1. PbTi2O2 (lead titanium oxide) in I4/mmm, (103) facet: ML-DFT (PBEsol) specific surface energy 0.90 J/m^2
2. SrLiSb in P63/mmc, (11-23) surface: ML-r2SCAN meta-GGA specific surface energy 0.69 J/m^2
3. Rb4K2BiSb in P-6m2, (0001) surface: ML-r2SCAN meta-GGA specific surface energy 0.17 J/m^2
4. MgAu2Sb in P63/mmc, (11-22) surface: ML-r2SCAN meta-GGA specific surface energy 0.60 J/m^2
5. Ga4Ni2O (gallium nickel oxide) in Fd-3m, (311) facet: ML-r2SCAN meta-GGA specific surface energy 0.96 J/m^2
6. BaAg2O4 in Cmmm, (010) surface: ML-r2SCAN+rVV10 specific surface energy 0.66 J/m^2
7. ScCuB (scandium copper boride) in Cmcm, (170) facet: ML-r2SCAN meta-GGA specific surface energy 1.81 J/m^2
8. La3SiN (100) in Pm-3m: ML-r2SCAN meta-GGA specific surface energy 0.73 J/m^2
9. WC-type tantalum monoarsenide (21-30): ML-r2SCAN meta-GGA specific surface energy 2.24 J/m^2
10. Fr2BaCaH6 in Fm-3m, (311) surface: ML-r2SCAN meta-GGA specific surface energy 0.35 J/m^2
11. Mg3PoO2 (101) in Cc: ML-r2SCAN meta-GGA specific surface energy 0.61 J/m^2
12. Ta3Fe10Co2Si6Rh3 (112) in P4/nmm: ML-DFT (PBEsol) specific surface energy 2.67 J/m^2